Surrogate-model predictions

We ran ML-HSE06 on the nearest-neighbour pair of one S atom in place of a host O atom and a single O interstitial in monoclinic ZrO2 (remark: shallow levels aren't counted) and found that its 0/-2 thermodynamic level (from VBM) is 3.01 eV.
We ran surrogate HSE06 on a Zr atom occupying a Si site paired with a N atom at an interstitial site in α-quartz SiO2 (remark: shallow levels aren't counted) and found that its +1/0 charge-state transition energy above the VBM is 2.68 eV.